Estimates, from a fitted model

For each compound: ML-estimated Hill shear modulus [GPa]; ML-estimated linear thermal expansion coefficient [10⁻⁶/K]; ML-estimated Young's modulus E [GPa]
SrSiS$_2$O: 23 12.0 57
Zr$_2$RbCl$_9$: 6.9 28.4 18
P2$_1$ WZnDyNaO$_6$: 59 10.8 150
NdCeCa$_4$B$_3$S$_{12}$: 24 10.4 63
AlTa$_2$N: 110 7.7 280
Ru$_2$GaCr: 110 9.3 300
Fe0.5Co0.5Ni2: 80 11.8 220
NdCu1.06F0.1As1.9: 40 14.8 100
Ca$_{0.3}$Sr$_{0.7}$SO$_4$: 27 16.6 65
Hf$_2$TiCdSb$_2$: 55 10.7 140
Mn$_3$Gd$_2$Ge$_3$S$_{12}$: 26 11.5 65
AsCS3H2: 6.6 26.4 17
Hf$_2$La$_3$Li$_3$N$_2$O$_7$: 73 11.9 180
CaSm2Al2O7: 110 9.3 260
Ba0.92Pt4Sb7.86Sn4.14: 38 12.0 100
Sb$_{0.4}$As$_{1.6}$: 28 13.2 69